Estimated by a model fitted to DFT

Q: What does ML-predicted r2SCAN+rVV10 give for Fm-3m RbI(100) on Pca21 ZrO2(100)?
A: The ideal work of separation is 0.4 J/m².